a-Ge12S88; ML-r2SCAN+D3 (remark: a learned potential made the glass); energy of formation (E_form) -0.06 eV/atom
AlGaN2(000-1) contacted by Ru; ML-DFT (r2SCAN); areal energy density of the interface 2.57 J m-2
KLi2Ge3Bi3As2Se9 in Pc; ML-DFT (r2SCAN); electronic part of the relative permittivity (εel) 8.7
Nd2O3/Ga2AsP; ML-r2SCAN with hybrid band edges (remark: a learned potential made the glass; this method failed a lab check; 4f levels left out); ΔEc (insulator relative to the semiconductor) 1.26 eV